# Approximate values from a learned model for materials that may not exist (not simulated directly)

According to ML-r2SCAN, ZrTiNi (space group Pnma) has a plasma frequency of 2.19 eV.
According to ML-r2SCAN, La2Au3Zn4In (space group P-4m2) has a plasma frequency of 4.44 eV.
According to ML-r2SCAN, LaCoC2 (space group Cc) has a plasma frequency of 0.47 eV.
At the ML-r2SCAN level, Y6Sc9Ni5Ge9Rh3 (space group I4mm) shows a plasma frequency of 1.82 eV.